Estimates, from a fitted model

For each compound: ML-estimated room-temperature thermal conductivity [W/mK]; ML-estimated volume per atom [Å³]
TlBi5S8: 0.68, 25.8
F1 S1 Sc1: 5.6, 17.34
cubic Mg₂Ge₀.₃₂Si₀.₆₈ [Fm-3m]: 3.9, 21.4
monoclinic Ir1 S5 Y2 [C2/c]: 2.6, 19.78
As2 Be1 S4: 2.0, 22.1
Mg0.8Sn0.2O: 4.9, 11.28
Ru₀.₉₅Ir₀.₀₅O₂: 29, 10.42
triclinic Lu4 O12 Ti3 [P-1]: 2.3, 11.58
Pt1 S6 Ta2: 15, 19.25
Ga₀.₉₅In₀.₀₅Sb: 13, 28.8
cubic Sr₂.₉₅₈Mn₀.₀₀₃Fe₀.₀₉₉Al₁.₉₄Si₂.₅Ge₀.₅O₁₂ [Ia-3d]: 4.5, 11.35
Ba3 Hf2 S7: 1.0, 26.3
SnCl₄ (tetrachlorostannane): 1.3, 31.7
Cs2TeO3: 0.9, 25.9
orthorhombic As1 Gd1 O3 [Pnma]: 2.4, 13.51
As1 Hg3 Ir1 Mn3 V1: 4.6, 16.93
I1 N1: 2.6, 27.8
In1 S3 Tl3: 0.51, 27.4
AgNdNb2O7: 1.1, 13.37
Br3 Ga2: 1.3, 31.0
SnCdS3: 1.5, 22.1
Hg₃N₂ (trimercury dinitride): 3.1, 18.41
K5 O4 Tl1: 1.8, 20.6
Ba1 Ni10 P6: 10, 13.15